compound	symmetry	system	method	remark	result
yttrium aluminium monoclinic (Y<sub>4</sub>Al<sub>2</sub>O<sub>9</sub>)	-	Be incorporated on the Al sublattice	ML-r²SCAN with HSE06 band edges	further charges may be stable	acceptor ionization energy (0/1-) 1.53 eV
In0.625Al0.375P/In0.1875Al0.5Ga0.3125As0.4375P0.5625 on In0.625Al0.375P(001)	-	-	ML-HSE06+SOC	this method failed a lab check	conduction band lineup (second layer measured from the first layer) -0.15 eV
Pd3Zn4	Immm	(105) surface	ML-r2SCAN	-	electron work function 4.67 eV
Ca<sub>16</sub>ZrGe<sub>15</sub>O<sub>48</sub>	P-1	-	ML-r2SCAN	-	estimated band gap 3.14 eV
Y<sub>4</sub>Mg<sub>3</sub>Fe(001) surface	P4/mmm	-	ML-r2SCAN	-	r2SCAN E<sub>ad</sub>(CO) -3.15 eV
Ti<sub>4</sub>InSb	C2/m	neutral vacant In site, at the In-rich extreme	ML-r2SCAN	-	defect formation energy 2.46 eV
amorphous B64Ta36 oxide	-	-	ML-r²SCAN+rVV10	a learned potential made the glass	formation energy -2.70 eV/atom
WMg<sub>2</sub>InSi	I4mm	-	ML-r2SCAN	-	G-modulus 51 GPa
InTe<sub>3</sub>As<sub>3</sub>	P2<sub>1</sub>/c	T = 300 K	ML-r²SCAN+rVV10	-	lattice thermal conductivity κ<sub>l</sub> in the absence of isotopic disorder 0.86 W/m-K
hexagonal Ru(0001) deposited on rhombohedral YOF(0001)	-	-	ML-r²SCAN+rVV10 with HSE06 band edges	this method failed a lab check	Φ<sub>Bn</sub> 3.07 eV
C4H7AgN2O3	C2221	(100) surface	ML-r²SCAN+rVV10	-	ionization potential (IP) 5.34 eV
ZrOs2 on Ge(111)	-	-	ML-r²SCAN with HSE06 band edges	this method failed a lab check	Φ<sub>Bn</sub> 0.46 eV